Read every value below as a machine-learned estimate of what the stated method would give, not as a calculation or measurement. Some random noise has been added.

Next is Br on O's site next to interstitial Zn in theta-Al2O3 (C2/m), where ML-estimated hybrid DFT (HSE06) puts the association energy for neutral pair from neutral constituents (> 0 is attractive) at -2.0 eV.
Density functional theory with ML-estimated hybrid DFT (HSE06) puts the overall cluster binding energy (all species neutral, positive when more stable than the fully separated parts) for a vacancy decorated with two Te and one Sb on adjacent substitutional sites in diamond cubic silicon at about 7.3 eV.
As for a Te–Mn defect pair (Te_O–Mn_i) in MgO (Fm-3m), the pairing energy (positive = bound) for neutral pair from neutral constituents with ML-estimated hybrid DFT (HSE06) comes out at about 1.4 eV.
In the ML-estimated hybrid DFT (HSE06) description of the silicon-on-S substitution in the first coordination shell of a single Mo vacancy in MoS₂ monolayer, the binding energy (cost of moving the two defects far apart, all species neutral) is about 3.0 eV.
